Surrogate-model predictions for materials that may not exist (not calculations).

With ML-r2SCAN+rVV10 with HSE06 band edges, we obtain for Fe (110)/monolayer GaS (remark: this method failed a lab check) an electron barrier of 0.74 eV.

With ML-r2SCAN+rVV10 with HSE06 band edges, we obtain for monolayer HfS2 on Cu(100) (remark: this method failed a lab check) an electron barrier of 0.29 eV.

With ML-r2SCAN+rVV10 with HSE06 band edges, we obtain for In (101)/monolayer h-BN (remark: this method failed a lab check) an electron barrier of 2.52 eV.

Calculations on TaC (100)/monolayer PtS2 with ML-r2SCAN+rVV10 with HSE06 band edges (remark: this method failed a lab check) yield an electron barrier of 0.75 eV.

Calculations on TiSe2/monolayer antimonene with ML-r2SCAN+rVV10 with HSE06 band edges (remark: this method failed a lab check) yield an electron barrier of 1.59 eV.

Calculations on Cd (0001)/monolayer SnSe2 with ML-r2SCAN+rVV10 with HSE06 band edges (remark: this method failed a lab check) yield an electron barrier of 0.02 eV.

With ML-r2SCAN+rVV10 with HSE06 band edges, we obtain for Os (10-10)/monolayer SnO (remark: this method failed a lab check) an electron barrier of 1.95 eV.

Calculations on Tl (0001)/monolayer InSe with ML-r2SCAN+rVV10 with HSE06 band edges (remark: this method failed a lab check) yield an electron barrier of 0.04 eV.

Calculations on Tl (0001)/monolayer ZrS2 with ML-r2SCAN+rVV10 with HSE06 band edges (remark: this method failed a lab check) yield an electron barrier of 0.28 eV.

Calculations on PdBi2/monolayer MoSSe (S side down) with ML-r2SCAN+rVV10 with HSE06 band edges (remark: this method failed a lab check) yield an electron barrier of 0.19 eV.

Calculations on In (101)/monolayer MoSe2 with ML-r2SCAN+rVV10 with HSE06 band edges (remark: this method failed a lab check) yield an electron barrier of 0.41 eV.

Calculations on TiN (100)/monolayer SnSe2 with ML-r2SCAN+rVV10 with HSE06 band edges (remark: this method failed a lab check) yield an electron barrier of 0.01 eV.

Calculations on Ta2Se/monolayer PbI2 with ML-r2SCAN+rVV10 with HSE06 band edges (remark: this method failed a lab check) yield an electron barrier of -0.31 eV.

Calculations on RuAl (110)/monolayer MoS2 with ML-r2SCAN+rVV10 with HSE06 band edges (remark: this method failed a lab check) yield an electron barrier of 0.79 eV.

With ML-r2SCAN+rVV10 with HSE06 band edges, we obtain for TaN (110)/monolayer MoSSe (S side down) (remark: this method failed a lab check) an electron barrier of 0.52 eV.

With ML-r2SCAN+rVV10 with HSE06 band edges, we obtain for TiSe2/monolayer PdSe2 (remark: this method failed a lab check) an electron barrier of 1.61 eV.